ML-r2SCAN gives HfCoCu2 [I4/mmm, no. 139] a bare intraband plasma frequency ħω_p of 4.04 eV.